Surrogate-model predictions

[estimated r²SCAN+rVV10] tetragonal TiSb₂(112) on hexagonal Pt₂Ge(112̄1): interfacial work of separation = 2.32 J/m^2
[estimated r²SCAN+rVV10] cubic TiRe(111) on cubic ScN(100) (remark: this method failed a lab check: work of separation): interfacial work of separation = 2.98 J/m^2
[estimated r²SCAN+rVV10] tetragonal TiGa₃(101) on cubic Ba₃SnO(100): interfacial work of separation = 1.56 J/m^2
[estimated r²SCAN+rVV10] tetragonal BaTiO₃(110) on hexagonal LaSeF(0001): interfacial work of separation = 1.07 J/m^2
[estimated r²SCAN+rVV10] monoclinic YNbO₄(010) on trigonal InSiTe₃(0001): interfacial work of separation = 0.31 J/m^2
[estimated r²SCAN+rVV10] cubic Cu(111) on hexagonal CdSe(0001)A (remark: this method failed a lab check: work of separation): interfacial work of separation = 1.31 J/m^2
[estimated r²SCAN+rVV10] hexagonal NdGa₂(101̄1) on cubic ZrW₂(100): interfacial work of separation = 3.61 J/m^2
[estimated r²SCAN+rVV10] tetragonal MoSi₂(001) on cubic Pb(111): interfacial work of separation = 1.49 J/m^2
[estimated r²SCAN+rVV10] cubic Ni₃Ge(100) on rhombohedral Al₂O₃(011̄2) (remark: this method failed a lab check: work of separation): interfacial work of separation = 1.96 J/m^2
[estimated r²SCAN+rVV10] orthorhombic W₂C(010) on rhombohedral Cs₂O(0001) (remark: this method failed a lab check: work of separation): interfacial work of separation = 0.74 J/m^2
[estimated r²SCAN+rVV10] tetragonal In(101) on orthorhombic ZnO₂H₂(010) (remark: this method failed a lab check: work of separation): interfacial work of separation = 0.92 J/m^2
[estimated r²SCAN+rVV10] cubic PrPt₂(100) on cubic VFeSb(100) (remark: this method failed a lab check: work of separation): interfacial work of separation = 3.25 J/m^2
[estimated r²SCAN+rVV10] hexagonal AgAlO₂(101̄0) on cubic ZnSe(110): interfacial work of separation = 0.57 J/m^2
[estimated r²SCAN+rVV10] trigonal ZrS₂(0001) on monoclinic PbTi₃O₇(001): interfacial work of separation = 0.43 J/m^2
[estimated r²SCAN+rVV10] orthorhombic PtSi(101) on hexagonal BaAgSb(0001) (remark: this method failed a lab check: work of separation): interfacial work of separation = 0.9 J/m^2
[estimated r²SCAN+rVV10] Tl(0001) on TaN(10−10) (tungsten carbide structure) (remark: this method has passed no lab check, and failed one on pairs that react): interfacial work of separation = 1.03 J/m^2